TlAsSe3 [P21, monoclinic]
functional: ML-r2SCAN+rVV10
m$_h$*: 1.15 mₑ

CaCd(CO3)2 [P-1], (001) surface
functional: ML-DFT-r2SCAN
ionisation energy: 6.75 eV

FeP$_3$O$_{11}$ [No. 156]
functional: ML-r2SCAN+U
remark: without LO-TO splitting
ω$_{max}$(Γ): 1321 cm-1

Cu2MgSnTe4 [I-42m], Fe on Te's site
functional: ML-r2SCAN+rVV10 with HSE06 band edges
remark: further charges may be stable
acceptor level (−1/0) above E$_v$: 0.55 eV

AlRh6Si3As [P-6m2]
functional: ML-DFT-r2SCAN
predicted bandgap: 0.00 eV

SeI2 [P21/c]
functional: ML-r2SCAN+rVV10
average electron effective mass: 1.06 mₑ

In0.3125Al0.6875P0.875Sb0.125/Si0.4375Ge0.5625 on Si0.5Ge0.5(001)
functional: ML-HSE06+SOC
remark: this method failed a lab check
valence band discontinuity ΔE$_v$ (positive if higher in In$_{0.3125}$Al$_{0.6875}$P$_{0.875}$Sb$_{0.125}$): -0.49 eV

Sr(111) on LiGaO2(100) (β-NaFeO2 structure)
functional: ML-r2SCAN+rVV10
remark: this method failed a lab check
work of interfacial separation per unit area: 2.13 J m-2